Estimated by a model fitted to DFT

ML-predicted r²SCAN+rVV10 run on P6/mmm ThNi2(0001) on Pm-3m LiTl(100) finished: work of separation = 2.29 J/m²